Compound  Symmetry  Case  Functional  Enthalpy of dissolution of the solute from its elemental form [eV]
Sn  Fd-3m  dilute Pd solute  ML-r2SCAN  0.2
Pd  Fm-3m  dilute Rh solute  ML-r2SCAN  0.2
hexagonal Nb  #191  isolated Si solute atom  ML-r2SCAN  -1.2
Rh  Fm-3m  dilute Mn solute  ML-r2SCAN  -0.8
hexagonal Al  #194  isolated Y solute atom  ML-r2SCAN  -0.7
In  I4/mmm  dilute Ti solute  ML-r2SCAN  0.3
cubic Cu  #217  isolated Ru solute atom  ML-r2SCAN  0.9